Estimates for ideal, clean interfaces

Q: What does surrogate r2SCAN+rVV10 give for hexagonal TaB2(0001) with a hexagonal Tc(0001) overlayer?
A: The W_sep is 5.5 J m⁻².